Estimated by a model fitted to DFT

- Bi2S3(100) on Cu3TaSe4(110): ML-r2SCAN+rVV10 work of separation 0.5 J m⁻²
- TaC(100) on TbAs(100): ML-r2SCAN+rVV10 work of separation 1.12 J m⁻²
- Ni2Si(101) on ZrSi2(021): ML-r2SCAN+rVV10 work of separation 3.4 J m⁻²
- P63/mmc Ru2B3(10-10) on I-42d CdSnP2(101): ML-r2SCAN+rVV10 (remark: this method failed a lab check: work of separation) work of separation 2.05 J m⁻²
- Pd4S(110) on TaSb2(20-1): ML-r2SCAN+rVV10 work of separation 2.87 J m⁻²
- Pnma LaFeO3(110) on R-3m Ba3V2O8(0001): ML-r2SCAN+rVV10 work of separation 1.06 J m⁻²
- V(110) on LiTaO3(11−20) (lithium niobate structure): ML-r2SCAN+rVV10 (remark: this method failed a lab check: a work of adhesion's change between two substrates) work of separation 2.83 J m⁻²
- P4/mmm Ba2Nb5O9(001) on F-43m AlAs(110): ML-r2SCAN+rVV10 (remark: this method failed a lab check: work of separation) work of separation 0.89 J m⁻²
- Ag(001) on MgTiO3(0001) (ilmenite structure): ML-r2SCAN+rVV10 (remark: this method failed a lab check: a work of adhesion's change between two substrates) work of separation 0.73 J m⁻²
- HfB12(100) on Nb5Te4(110): ML-r2SCAN+rVV10 work of separation 1.41 J m⁻²
- β-W(110) on MgO(100): ML-r2SCAN+rVV10 (remark: this method failed a lab check: work of separation) work of separation 0.99 J m⁻²
- R-3c Al6Ge5(10-11) on R-3 CaPtF6(01-12): ML-r2SCAN+rVV10 work of separation 3.17 J m⁻²
- P4/mmm CoPt(001) on P63/mmc Ru(0001): ML-r2SCAN+rVV10 work of separation 4.88 J m⁻²
- TiS2(0001) on PdS2(001): ML-r2SCAN+rVV10 work of separation 0.32 J m⁻²
- TiRe(100) on LiI(100): ML-r2SCAN+rVV10 (remark: this method failed a lab check: work of separation) work of separation 0.82 J m⁻²
- SnF4(001) on BaH2(100): ML-r2SCAN+rVV10 work of separation 1.09 J m⁻²
- MgPd(110) on TiW(111) [bcc (111)]: ML-r2SCAN+rVV10 work of separation 2.8 J m⁻²
- Ag3PO4(100) on CaSe(100): ML-r2SCAN+rVV10 work of separation 1.32 J m⁻²
- YGa2(11-20) on PtTe2(0001): ML-r2SCAN+rVV10 work of separation 1.13 J m⁻²
- PdHg(101) on Li3Sb(100): ML-r2SCAN+rVV10 (remark: this method failed a lab check: work of separation) work of separation 1.1 J m⁻²
- VH2(110) on Bi2Ir2O7(110): ML-r2SCAN+rVV10 work of separation 3.33 J m⁻²
- I4/mmm Sr2TiO4(110) on P-62m SrAs(10-10): ML-r2SCAN+rVV10 work of separation 1.2 J m⁻²
- Cu2SnTe3(010) on Zr2InN(0001): ML-r2SCAN+rVV10 work of separation 2.51 J m⁻²
- WC(11-20) on Ba2Nb5O9(001): ML-r2SCAN+rVV10 work of separation 2.02 J m⁻²